Estimates, from a fitted model

For each compound: ML-estimated bandgap [electron volts]; ML-estimated compression modulus [GPa]
Tm2CdO4 | 4.10 142
Ag2CdSiS4 (Pna21, orthorhombic) | 2.75 60
SrCuSeO | 1.02 60
CdTeBi0.0015Sb0.0085 | 1.47 40.9
Ag0.7Cu0.3ErS2 | 2.37 69
AgN0.8Br0.2O3 | 3.17 30.8
BPZrO5 | 5.33 110
CaMo0.5W0.5O4 | 4.39 82
Ca2ZnO2F2 | 5.19 100
ordered Mg0.25Hg0.75Te | 0.42 39.1
Fe2Pr3Nb3O14 | 1.73 145
Rb3Ta2AsSe11 | 1.53 18.2
SnH5CI2.8Br0.2N2 | 1.58 9.8
SnZr0.18Ti0.82Se3 | 0.69 31.9
K0.95Na0.05YS2 | 4.01 46.7
CaScBr5 | 4.14 16.5
Si1.8As0.2Te3 | 1.24 18.8
NdBi3OF10 | 4.67 75
Mg2AgGaS4 | 3.23 63
Eu4Ge2Bi3O7 | 0.99 56
Ca3Ga2P4 | 1.64 60
Ta0.46Hf0.5N0.54O1.5 | 2.26 223
EuS2 | 1.57 68
LiNb0.1Ta0.9O3 (R3c, rhombohedral) | 4.33 133
Lu(YbO2)3 | 4.71 147
Cd2InAgSe4 | 1.14 47.6
Al0.14MoSe1.86 | 0.63 78
Tl4Pb0.95Zn0.05S3 | 0.96 23.9
KPrSnS4 | 2.54 26.0
Ga6Ge0.64Te10Sn0.36 | 1.03 30.9
Na2Cd3Sn0.16Ge1.84Se8 | 2.25 27.3
Sn0.1Co0.9O2 | 1.09 96